- Nb$_3$Te(100) (Pm-3n) grown on dysprosium oxide (110) (Ia-3): ML-r²SCAN+rVV10 (remark: this method failed a lab check) work of separation W$_{sep}$ 1.95 J m⁻²
- silver(110) (Fm-3m) grown on lutetium orthovanadate (100) (I4$_1$/amd): ML-r²SCAN+rVV10 (remark: this method failed a lab check) work of separation W$_{sep}$ 0.70 J m⁻²
- InGaO$_3$(10-12) (P6$_3$/mmc) grown on lead sulfide (100) (Fm-3m): ML-r²SCAN+rVV10 (remark: this method failed a lab check) work of separation W$_{sep}$ 0.86 J m⁻²
- magnesium bromide (0001) (P-3m1) grown on Ge$_2$As$_2$Te$_5$(0001) (P-3m1): ML-r²SCAN+rVV10 (remark: this method failed a lab check) work of separation W$_{sep}$ 0.21 J m⁻²
- zirconium monogermanide (110) (Pnma) grown on Mg$_2$PN$_3$(100) (Cmc2$_1$): ML-r²SCAN+rVV10 (remark: this method failed a lab check) work of separation W$_{sep}$ 1.34 J m⁻²
- R-3m RbSmO2(0001) on Fddd RuGa2(010): ML-r²SCAN+rVV10 (remark: this method failed a lab check) work of separation W$_{sep}$ 0.40 J m⁻²
- molybdenum disilicide (110) (I4/mmm) grown on hafnium oxide (001) (P4$_2$/nmc): ML-r²SCAN+rVV10 (remark: this method failed a lab check) work of separation W$_{sep}$ 1.38 J m⁻²
- Nb$_2$Se$_3$(10-1) (P2$_1$/m) grown on magnesium(0001) (P6$_3$/mmc): ML-r²SCAN+rVV10 (remark: this method failed a lab check) work of separation W$_{sep}$ 0.79 J m⁻²
- platinum(111) (Fm-3m) grown on silver aluminum selenide (110) (I-42d): ML-r²SCAN+rVV10 (remark: this method failed a lab check) work of separation W$_{sep}$ 1.86 J m⁻²
- tin dioxide (100) (P4$_2$/mnm) grown on HZO(110) (P-1) [baddeleyite (110)]: ML-r²SCAN+rVV10 (remark: this method failed a lab check) work of separation W$_{sep}$ 1.52 J m⁻²
- indium niobate (010) (P2/c) grown on tungsten(110) (Im-3m): ML-r²SCAN+rVV10 (remark: this method failed a lab check) work of separation W$_{sep}$ 2.59 J m⁻²
- molybdenum phosphide (10-10) (P-6m2) grown on titanium(0001) (P6$_3$/mmc): ML-r²SCAN+rVV10 (remark: this method failed a lab check) work of separation W$_{sep}$ 5.17 J m⁻²